crystal & theory & valence-band offset (film minus the substrate) [eV] \\
\hline
P-3m1 MgBr2(0001) on Pmc21 InGaN2(010) [wurtzite (10-10)] & ML-r²SCAN+rVV10 with HSE06 band edges & -2.50 \\
hexagonal ZnS (10-10) [4H polytype]/CrBr3 (0001) stack & ML-r²SCAN+rVV10 with HSE06 band edges & 0.82 \\